Estimates, from a fitted model

compound | ML-estimated cell parameter c [angstroms]
Sr₃TaHN₃ [P6₃/m, No. 176] = 8.15
Cs2CaHfI8 [I-4] = 10.31
GeCo₅P [P4/mmm, No. 123] = 5.25
Nb₅Sn₃ [P6₃/mcm, No. 193] = 5.77
Ag1.46Cr0.54Se1.9 [I-42d] = 10.88
MnPbSO₆ [P312, No. 149] = 6.05
Nb₂MnLi₃ [P6₃/mmc, No. 194] = 8.98
NiB₄ [P4/mbm, No. 127] = 6.33
GeMn2.7048Ni0.2352 [P63/mmc] = 5.42
Pr₂Ni₂Se₂O₃ [I4/mmm, No. 139] = 18.44
Sr7SnAl6O18 [R-3] = 14.66